Output of a DFT surrogate for known or invented materials (not first-principles results)

Compound & Space group & Functional & Phonon cutoff frequency [cm-1] \\
\hline
MgBiO(PO4) & P-1 & ML-r2SCAN & 1131 \\